Task: estimate the ML-r²SCAN+rVV10 on a learned potential's paths result for Se vacancy migration in Nb$_2$Se in No. 129 (path: the easiest).
Answer: barrier height for migration 1.70 eV

Q: What does ML-r²SCAN+rVV10 give for amorphous 77.6TiO$_2$·17.6Ga$_2$O$_3$·4.7ZnO (remark: a learned potential made the glass)?
A: The formation energy is -2.90 eV atom⁻¹.